{"compound": "BiSn₄Eu₃Ca₂P₃", "space_group": "P3m1, No. 156", "method": "ML-r2SCAN+rVV10", "Drude plasma frequency [eV]": 1.41}
{"compound": "Mn₂TiO₄ (manganese orthotitanate)", "space_group": "I4₁/amd, No. 141", "system": "at 300 kelvin", "method": "ML-r2SCAN+U", "κL (isotopically pure) [W/m·K]": 7.3}
{"compound": "InOCl homobilayer", "method": "ML-r2SCAN+rVV10", "remark": "this method failed a lab check", "ideal work of separation [J/m^2]": 0.211}
{"compound": "Mg8Ir2Pd", "space_group": "Immm", "system": "(001) surface", "method": "ML-r2SCAN", "E_vac − EF [eV]": 3.34}
{"compound": "Re on AlGaN2(0001)", "method": "ML-r2SCAN", "γ_int [J/m^2]": 2.23}
{"compound": "ordered Hg₀.₅Cd₀.₅O", "space_group": "Cm, No. 8", "method": "ML-r2SCAN+rVV10", "remark": "without LO-TO splitting", "ω_max(Γ) [1/cm]": 603}
{"compound": "Mo₂As₃S₂", "space_group": "P-1, No. 2", "method": "ML-r2SCAN+rVV10", "estimated band gap [eV]": 0.00}
{"compound": "monolayer WSSe (S side down) on Ti2CCl2", "method": "ML-r2SCAN+rVV10", "ideal work of separation (unrelaxed) [J/m^2]": 0.29}